Estimated by a model fitted to DFT

Task: estimate the ML-estimated hybrid DFT (HSE06) result for a B substitutional on Hf neighboring a F substitutional on O (B<sub>Hf</sub>–F<sub>O</sub>) in monoclinic HfO<sub>2</sub> (P2<sub>1</sub>/c).
Answer: E<sub>bind</sub> for neutral pair from neutral constituents (positive = bound) 5.4 eV

Q: What does ML-predicted hybrid DFT (HSE06) give for Mg on C's site next to Ti on Si's site in 4H-SiC (P63mc)?
A: The E<sub>bind</sub> for Fermi energy at the valence band edge (positive = bound) is 0.89 eV.